{"formula": "WMoS4", "sg": "#35", "case": "molybdenum-on-tungsten antisite, in the growth that favours it most", "xc": "ML-r²SCAN+rVV10 with HSE06 band edges", "remark": "further charges may be stable", "formation energy for EF in the middle of the band gap [eV]": -0.09}